Estimated by a model fitted to DFT

- Pm-3m TiRe(111) on C2/m Hf2Te(001): estimated r2SCAN+rVV10 separation work 2.6 J/m^2
- Im-3m Cr(100) on P63/mmc NiSb(10-11): estimated r2SCAN+rVV10 separation work 3.29 J/m^2
- nickel monoboride (010) on a Co2FeAl(111) substrate: estimated r2SCAN+rVV10 separation work 4.22 J/m^2
- R-3m CaCN2(11-20) on Pm-3m Ca3PN(110): estimated r2SCAN+rVV10 separation work 0.88 J/m^2
- HfMo2(100) on a Nb4AlC3(0001) substrate: estimated r2SCAN+rVV10 separation work 4.47 J/m^2
- TbZn(100) on a Bi2Te2S(0001) substrate: estimated r2SCAN+rVV10 (remark: this method failed a lab check: work of separation) separation work 2.2 J/m^2
- CoGa(110) on a Zr3Te(110) substrate: estimated r2SCAN+rVV10 separation work 3.84 J/m^2
- P4/mmm NbRu(111) on P63/mmc Hf2S(0001): estimated r2SCAN+rVV10 separation work 4.68 J/m^2
- Fm-3m Pt(111) on R-3m BaGeF6(10-10): estimated r2SCAN+rVV10 (remark: this method failed a lab check: work of separation) separation work 0.34 J/m^2
- Cu15Si4(110) on a LiTl(110) substrate: estimated r2SCAN+rVV10 separation work 2.03 J/m^2
- Ta2GaC(0001) on an yttrium tetraboride (100) substrate: estimated r2SCAN+rVV10 separation work 3.05 J/m^2
- BaMoO3(100) on a palladium(111) substrate: estimated r2SCAN+rVV10 separation work 2.24 J/m^2
- ytterbium disilicide (11-20) on a PdCoO2(01-15) substrate: estimated r2SCAN+rVV10 separation work 3.11 J/m^2
- manganese aluminum (001) on a cesium tellurium chloride (100) substrate: estimated r2SCAN+rVV10 (remark: this method failed a lab check: work of separation) separation work 0.47 J/m^2
- C2/m Zn2V2O7(110) on P3121 Te(10-10): estimated r2SCAN+rVV10 separation work 0.31 J/m^2
- strontium(10-11) on a tantalum diarsenide (20-1) substrate: estimated r2SCAN+rVV10 separation work 2.24 J/m^2